Estimates for ideal, clean interfaces

At the ML-predicted r2SCAN+rVV10 level, Pm-3m SrMg(100) on P-62m SrAs(10-10) (remark: this method failed a lab check: work of separation) shows a work of separation per unit area of 1.23 J/m².

According to ML-predicted r2SCAN+rVV10, Fd-3m Fe3O4(100) on Fd-3m Co3O4(100) (remark: this method failed a lab check: work of separation) has a work of separation per unit area of 3.29 J/m².

According to ML-predicted r2SCAN+rVV10, the 6H SiC(0001)A/Ba₃Nb₂O₈(0001) [R3̄m] interface has a work of separation per unit area of 2.28 J/m².

According to ML-predicted r2SCAN+rVV10, the KCl(100) [Fm3̄m]/CdTe(100) [F4̄3m] interface has a work of separation per unit area of 0.32 J/m².

According to ML-predicted r2SCAN+rVV10, the RuAl(111) [Pm3̄m]/LaNi₂(100) [Fd3̄m] interface has a work of separation per unit area of 3.94 J/m².

According to ML-predicted r2SCAN+rVV10, the KCl(110) [Fm3̄m]/CuAlS₂(110) [I4̄2d] interface has a work of separation per unit area of 0.53 J/m².

At the ML-predicted r2SCAN+rVV10 level, the LaCu₂(0001) [P6/mmm]/Lu(0001) [P6₃/mmc] interface shows a work of separation per unit area of 3.2 J/m².

At the ML-predicted r2SCAN+rVV10 level, P4/mmm TiAlN2(001) [rock salt (100)] on Pbcn FeAl3Si2(001) shows a work of separation per unit area of 2.58 J/m².

According to ML-predicted r2SCAN+rVV10, the BeAl₂O₄(100)–La(001) interface (remark: this method failed a lab check: a work of adhesion's change between two substrates) has an interface separation energy of 2.06 J/m².

According to ML-predicted r2SCAN+rVV10, the MgPd(111) [Pm3̄m]/Ni₃C(011̄2) [R3̄c] interface has a work of separation per unit area of 3.14 J/m².

At the ML-predicted r2SCAN+rVV10 level, the Zr₂Si(101) [I4/mcm]/In₂Ge₂O₇(111) [C2/m] interface (remark: this method failed a lab check: work of separation) shows a work of separation per unit area of 3.31 J/m².

At the ML-predicted r2SCAN+rVV10 level, the BaWO₄(101) [I4₁/a]/BaO₂(110) [I4/mmm] interface shows a work of separation per unit area of 0.55 J/m².

According to ML-predicted r2SCAN+rVV10, the Sb(011̄5) [R3̄m]/AgGaTe₂(110) [I4̄2d] interface (remark: this method failed a lab check: work of separation) has a work of separation per unit area of 0.4 J/m².

At the ML-predicted r2SCAN+rVV10 level, the IrO₂(101)–Cr(110) interface (remark: this method has passed no lab check, and failed one on pairs that react) shows an interface separation energy of 4.88 J/m².

At the ML-predicted r2SCAN+rVV10 level, the ZnS(101̄0) [P6₃mc] [4H polytype]/Cs₂PbCl₆(111) [Fm3̄m] interface shows a work of separation per unit area of 0.46 J/m².

At the ML-predicted r2SCAN+rVV10 level, Pm-3n Nb3Te(111) on P-3m1 Ge2Sb2Te5(0001) (remark: this method failed a lab check: work of separation) shows a work of separation per unit area of 2.49 J/m².

According to ML-predicted r2SCAN+rVV10, the TiN(100) [Fm3̄m]/TaGe₂(0001) [P6₂22] interface has a work of separation per unit area of 1.88 J/m².

At the ML-predicted r2SCAN+rVV10 level, the ZrW₂(110) [Fd3̄m]/Ir₃Ge₇(110) [Im3̄m] interface shows a work of separation per unit area of 4.37 J/m².

At the ML-predicted r2SCAN+rVV10 level, the BaPd(111) [Cmcm]/HfSi(110) [Pnma] interface shows a work of separation per unit area of 1.91 J/m².

According to ML-predicted r2SCAN+rVV10, the Cs(100) [Im3̄m]/Ir₃Ge₇(100) [Im3̄m] interface has a work of separation per unit area of 1.42 J/m².

At the ML-predicted r2SCAN+rVV10 level, Ti(0001) on ZnF2(110) (rutile structure) (remark: this method failed a lab check: a work of adhesion's change between two substrates) shows an interface separation energy of 2.33 J/m².

According to ML-predicted r2SCAN+rVV10, Pm-3m LaPd3(111) on Fm-3m Ni(100) has a work of separation per unit area of 3.2 J/m².

According to ML-predicted r2SCAN+rVV10, the YRh₂(100) [Fd3̄m]/CaMg₂As₂(0001) [P3̄m1] interface (remark: this method failed a lab check: work of separation) has a work of separation per unit area of 2.13 J/m².

At the ML-predicted r2SCAN+rVV10 level, the Zr₂Si(211) [I4/mcm]/BaNiO₃(112̄0) [P6₃/mmc] interface (remark: this method failed a lab check: work of separation) shows a work of separation per unit area of 4.37 J/m².

At the ML-predicted r2SCAN+rVV10 level, the SrRuO₃(010) [Pnma]/BeTe(110) [F4̄3m] interface (remark: this method failed a lab check: work of separation) shows a work of separation per unit area of 0.86 J/m².

At the ML-predicted r2SCAN+rVV10 level, the Pd₂Si(0001) [P6̄2m]/Bi₂O₂Se(112) [I4/mmm] interface (remark: this method failed a lab check: work of separation) shows a work of separation per unit area of 1.17 J/m².

At the ML-predicted r2SCAN+rVV10 level, the ErMg(100) [Pm3̄m]/Mg₂Sn(110) [Fm3̄m] interface (remark: this method failed a lab check: work of separation) shows a work of separation per unit area of 1.74 J/m².

According to ML-predicted r2SCAN+rVV10, the PtIn₂(111) [Fm3̄m]/Bi₂GeTe₄(0001) [R3̄m] interface (remark: this method failed a lab check: work of separation) has a work of separation per unit area of 0.59 J/m².

According to ML-predicted r2SCAN+rVV10, the TaIr₃(100) [Pm3̄m]/MoSi₂(001) [I4/mmm] interface has a work of separation per unit area of 5.26 J/m².

According to ML-predicted r2SCAN+rVV10, the YSb(100) [Fm3̄m]/IrGe₄(101̄1) [P3₁21] interface has a work of separation per unit area of 1.45 J/m².

According to ML-predicted r2SCAN+rVV10, the TaO₂(100) [P4₂/mnm]/YCu₅(0001) [P6/mmm] interface has a work of separation per unit area of 1.99 J/m².

At the ML-predicted r2SCAN+rVV10 level, the PrH₂(110) [Fm3̄m]/Ga₂Se₃(010) [Cc] interface (remark: this method failed a lab check: work of separation) shows a work of separation per unit area of 1.51 J/m².